Calculated results with some random noise added

approximate HSE06 gives Nb_Hf + V_Hf complex carrying total charge -3 in HfO2 (Pca21) (polar orthorhombic) (remark: The r2SCAN search in the smaller supercell gave a path whose top lies 0.3 eV above this path's highest saddle in that same cell) a rate-limiting migration barrier (along [0 0 1]) of 2.42 eV.
approximate r2SCAN predicts that interstitial Ti carrying total charge +2 in quartz-type GeO2 (remark: At the highest saddle the closed shell isn't the lowest electronic state) has a diffusion barrier (in all three dimensions) of 2.49 eV.
approximate r2SCAN gives Zn_int(0) in GaP (zinc-blende) a migration barrier (in all three dimensions) of 0.52 eV.
approximate r2SCAN predicts that the H interstitial in the -1 charge state in SiC (4H) has a diffusion barrier (within the (0 0 1) plane) of 2.52 eV.
approximate r2SCAN predicts that interstitial P atoms with charge +5 in Hf0.5Zr0.5O2 in hafnia's polar orthorhombic form, with Hf and Zr in alternate (001) planes (remark: r2SCAN's barrier changed by -0.33 eV from the smaller supercell to the larger, so it may not be converged in the cell's size) has a migration enthalpy (along [1 0 0]) of 1.01 eV.
approximate r2SCAN predicts that the Au interstitial [+1] in ZnS (zinc-blende) has a diffusion barrier (in all three dimensions) of 0.73 eV.
approximate HSE06 predicts that Cr_int [+3] in ZrO2 (monoclinic, unpaired electrons: 3) has an activation energy for migration (along [1 0 1]) of 2.17 eV.